Output of a DFT surrogate for known or invented materials (not calculations)

[ML-DFT-r2SCAN] interface between ScNiSi and Si (100), with interfacial Pt: interface energy = 0.46 J/m²